ML-r²SCAN+rVV10 gives amorphous Mo0.06Si0.05C0.89 (mass density 2.617 g cm⁻³) (remark: a learned potential made the glass) a formation energy per atom of 0.56 eV/atom.
ML-r²SCAN+rVV10 predicts that amorphous Ta7Te88Se5 (remark: a learned potential made the glass) has a formation energy per atom of 0.03 eV/atom.
ML-DFT-r2SCAN predicts that amorphous Co0.08Si0.71N0.21 (remark: a learned potential made the glass) has a formation energy per atom of -0.14 eV/atom.
ML-r²SCAN+rVV10 gives amorphous Ca0.33Ga0.28Sn0.2In0.19O1.435 (remark: a learned potential made the glass) a formation energy per atom of -2.24 eV/atom.
ML-r²SCAN+rVV10 predicts that amorphous C34Y34Si32 oxynitride with 40% N (remark: a learned potential made the glass) has a formation energy per atom of -2.32 eV/atom.
ML-DFT-r2SCAN gives amorphous Lu0.66Hf0.34 (remark: a learned potential made the glass) a formation energy per atom of 0.13 eV/atom.
ML-r²SCAN+rVV10 predicts that amorphous La42Nb33Ti25 oxide (remark: a learned potential made the glass) has a formation energy per atom of -3.40 eV/atom.
ML-DFT-r2SCAN predicts that amorphous Co0.2Si0.59B0.21 (remark: a learned potential made the glass) has a formation energy per atom of 0.14 eV/atom.
ML-r²SCAN+rVV10 predicts that amorphous W0.51La0.25Al0.24O2.265 (remark: a learned potential made the glass) has a formation energy per atom of -2.79 eV/atom.
ML-r²SCAN+rVV10 gives amorphous Si0.83Mg0.17O1.83 (remark: a learned potential made the glass) a formation energy per atom of -2.96 eV/atom.
ML-r²SCAN+rVV10 gives amorphous W0.21Ge0.27As0.29S0.23 (remark: a learned potential made the glass) a formation energy per atom of -0.10 eV/atom.
ML-r²SCAN+rVV10 gives amorphous Ge0.83Sb0.17 (remark: a learned potential made the glass) a formation energy per atom of 0.20 eV/atom.
ML-r²SCAN+rVV10 gives amorphous La41Si25Ti19Ta15 oxide (remark: a learned potential made the glass) a formation energy per atom of -3.43 eV/atom.
ML-r²SCAN+rVV10 gives amorphous Al0.33Si0.3B0.21Zr0.16O1.73 (remark: a learned potential made the glass) a formation energy per atom of -3.04 eV/atom.
ML-r²SCAN+rVV10 predicts that amorphous H42C26Al19O13 at 2.254 g/cm³ (remark: a learned potential made the glass) has a formation energy per atom of -0.75 eV/atom.
ML-r²SCAN+rVV10 predicts that amorphous Ge0.12P0.14Se0.74 (remark: a learned potential made the glass) has a formation energy per atom of -0.04 eV/atom.